Machine-learning estimates, not calculations

Q: What does ML-HSE06 give for the Si_i defect in the first coordination shell of K substituting for Ge in SiGe, ordered as zinc blende (the real alloy is random)?
A: The binding energy evaluated at the valence band's top is 1.39 eV.

Q: What does ML-estimated HSE06 give for substitutional I on the O site and the Hf-on-Al substitution on neighbouring sites in sapphire (Al2O3)?
A: The pair binding energy (Hf_Al(-1) + I_O(-1) → Hf_Al–I_O(-2)) is 1.64 eV.